- Mg<sub>2</sub>Tl<sub>2</sub>Te<sub>8</sub>Ru<sub>3</sub>Se<sub>3</sub> in P2<sub>1</sub>: ML-r²SCAN and r²SCAN+rVV10 static dielectric constant 26.3
- Cu3Se2 on GaSb(001): ML-r²SCAN with HSE06 band edges (remark: this method failed a lab check) electron Schottky barrier 0.48 eV